This document contains no calculations or measurements, only machine-learned estimates of what each named method would give. Some random noise has been added.

Question: For IrSi(011) (MnP structure) covered first with 6.8e14 H atoms per square centimetre and then with Au(001) (remark: not checked against measurements), what is the relaxed separation energy per unit area in ML-predicted r2SCAN? Answer: 1.4 J/m2.
For the neutral binding energy (referenced to the two isolated neutral defects, positive if pairing is favoured) for an empty Sr lattice site immediately neighbouring the B_Sr substitutional defect in SrTiO3 (I4/mcm), the ML-predicted HSE06 value is about 2.7 eV.
The predicted binding energy for the first-neighbour pair formed by the V_Al defect and the As-on-Al substitution in Al2O3 (R-3c) (remark: all defects neutral), using ML-predicted HSE06, is 7.4 eV.
Within the ML-predicted r2SCAN approximation, the bulk-to-interface segregation energy for a single vanadium interstitial at the interface between amorphous Ga2O3 and Si(001) (remark: an idealized interface; a learned potential made the glass) takes the value about -0.2 eV.
Question: For the 1NN complex of Zn substituting for Si with substitutional Zr on the Si site in SiGe, ordered as zinc blende (the real alloy is random), what is the binding energy (separated minus paired, all defects neutral) in ML-predicted HSE06? Answer: 0.1 eV.
We report the ML-predicted HSE06 pair binding energy (neutral charge states, negative if unbound) for the nearest-neighbour configuration of Zr on a host lattice site and the Cl-on-Ge substitution in germanium as 2.8 eV.
Evaluating the neutral-interstitial binding energy for the F interstitial attached to a vacant site bordered by two Te in substitutional positions in germanium with ML-predicted HSE06 gives about 1.4 eV.
The ML-predicted r2SCAN value of the segregation energy (energy change on moving the dopant from inside the semiconductor to its most stable interface site) for a single Si atom replacing Ge at the TiGe2/Ge(111) interface (remark: an idealized interface) is 0.03 eV.
ML-predicted HSE06 full dissociation energy (cost of separating the cluster into a vacancy and individual dopants, all neutral) for a monovacancy with one Be and three Sn substituted in its first shell in silicon: about 4.1 eV.
ML-predicted HSE06 pairwise binding energy for one Na atom in place of a host Ge atom in the first coordination shell of the Br-on-Si substitution in SiGe (F-43m) (remark: all defects neutral): about 3.6 eV.
This section concerns one Ta atom in an interstitial position with an interstitial Cr atom as its nearest neighbour in cubic BN, whose binding energy (energy released when two neutral defects form a neutral pair) in ML-predicted HSE06 is about 3.8 eV.
In ML-predicted r2SCAN+rVV10, the relaxed adhesion energy (work per area to split the interface, minimized over which surface keeps the impurity) associated with the In(101)-on-MgF2(110) (rutile structure) interface carrying 5.1e14 S atoms per square centimetre (remark: this method failed a lab check: a work of adhesion's change between two substrates) is 0.7 J/m2.
The ML-predicted r2SCAN functional places the interfacial dopant segregation energy for interstitial Mn at the buried interface of amorphous Ta0.7La0.3O2.2-covered Si(001) (remark: an idealized interface; a learned potential made the glass) at 0.45 eV.
Using ML-predicted HSE06, we find that the defect-defect binding energy for a complex of an extra Fe atom between lattice sites and Au at a site normally held by Cd at nearest-neighbour separation in zinc-blende CdTe (remark: all defects neutral) is 1.8 eV.
For a system consisting of the first-neighbour pair formed by one vanadium atom in an interstitial position and H on the Si sublattice in silicon, the ML-predicted HSE06 pairing energy (isolated neutral defects minus neutral pair, positive if bound) is 3.07 eV.
The ML-predicted HSE06 number for the binding energy (cost of moving the two defects far apart, all species neutral) of the H_O substitutional defect with one F atom in an interstitial position as its nearest neighbour in bixbyite Sc2O3 is 1.9 eV.
Note that the ML-predicted HSE06 binding energy (drop in energy from two distant neutral defects to one neutral pair) for the N_O substitutional defect in the first coordination shell of Be at a site normally held by Ce in CeO2 (Fm-3m) is about 0.4 eV.
